Estimated by a model fitted to DFT

a film of AuZn(110) on trichromium silicide (100) was studied in ML-r²SCAN+rVV10, where its interfacial work of separation equals 3 J/m^2. Within ML-r²SCAN+rVV10, a film of niobium arsenide (001) on titanium trialuminide (101) is found to have an interfacial work of separation of 4.3 J/m^2. Within ML-r²SCAN+rVV10, P4/mbm Hf3Si2(100) on Fm-3m Pd(100) is found to have an interfacial work of separation of 5 J/m^2. Within ML-r²SCAN+rVV10, a film of TaMoN(001) on Hf₅Te₄(110) is found to have an interfacial work of separation of 1.2 J/m^2. a film of titanium trialuminide (112) on magnesium iodide (0001) was studied in ML-r²SCAN+rVV10 (remark: this method failed a lab check: work of separation), where its interfacial work of separation equals 0.3 J/m^2. I4/mmm TiGa3(101) on Imm2 SrSi6N8(010) was studied in ML-r²SCAN+rVV10 (remark: this method failed a lab check: work of separation), where its interfacial work of separation equals 2.1 J/m^2. P42/mnm TaO2(101) on I-42d SiO2(101) was studied in ML-r²SCAN+rVV10 (remark: this method failed a lab check: work of separation), where its interfacial work of separation equals 2.7 J/m^2. Within ML-r²SCAN+rVV10, osmium(0001) bonded to vanadium nitride (001) (rock salt type) (remark: this method has passed no lab check, and failed one on pairs that react) is found to have an interfacial work of separation of 2.8 J/m^2. Within ML-r²SCAN+rVV10, a film of yttrium monosilicide (111) on magnesium silicon arsenide (100) (remark: this method failed a lab check: work of separation) is found to have an interfacial work of separation of 1.6 J/m^2. Within ML-r²SCAN+rVV10, a film of V₃Sb(100) on Ta₄N₅(001) is found to have an interfacial work of separation of 3.2 J/m^2. Within ML-r²SCAN+rVV10, a film of SmRh(111) on platinum digermanide (010) is found to have an interfacial work of separation of 2.9 J/m^2. a film of CoGa₃(100) on tin disulfide (0001) was studied in ML-r²SCAN+rVV10 (remark: this method failed a lab check: work of separation), where its interfacial work of separation equals 0.8 J/m^2. Within ML-r²SCAN+rVV10, a film of ZrW₂(110) on tantalum pentoxide (100) (remark: this method failed a lab check: work of separation) is found to have an interfacial work of separation of 2.7 J/m^2. Within ML-r²SCAN+rVV10, a film of PtCoO₂(0001) on magnesium(0001) is found to have an interfacial work of separation of 4.7 J/m^2. a film of lead sulfide (111) on Ba₃In₂O₆(001) was studied in ML-r²SCAN+rVV10, where its interfacial work of separation equals 0.5 J/m^2. Within ML-r²SCAN+rVV10, a film of scandium monosulfide (100) on rhodium silicide (100) is found to have an interfacial work of separation of 1.7 J/m^2. a film of ruthenium dioxide (100) on scandium diboride (0001) was studied in ML-r²SCAN+rVV10, where its interfacial work of separation equals 5.8 J/m^2. Within ML-r²SCAN+rVV10, a film of SmRh(100) on zinc-blende boron nitride (110) (remark: this method failed a lab check: work of separation) is found to have an interfacial work of separation of 2.1 J/m^2. Within ML-r²SCAN+rVV10, a film of tin dioxide (110) on cubic germanium telluride (100) is found to have an interfacial work of separation of 1.2 J/m^2. Within ML-r²SCAN+rVV10, a film of YPt₃(110) on titanium trialuminide (112) is found to have an interfacial work of separation of 4.6 J/m^2. Within ML-r²SCAN+rVV10, a film of Ti₅Al₂C₃(0001) on strontium telluride (100) (remark: this method failed a lab check: work of separation) is found to have an interfacial work of separation of 1.2 J/m^2. a film of Ti₃O(0001) on niobium diarsenide (101̄) was studied in ML-r²SCAN+rVV10, where its interfacial work of separation equals 3.3 J/m^2. a film of LaNi₂(100) on hexagonal gallium nitride (101̄0) was studied in ML-r²SCAN+rVV10 (remark: this method failed a lab check: work of separation), where its interfacial work of separation equals 2.5 J/m^2. Within ML-r²SCAN+rVV10, P4/mmm PdHg(111) on Imm2 SrSi6N8(100) (remark: this method failed a lab check: work of separation) is found to have an interfacial work of separation of 1.6 J/m^2.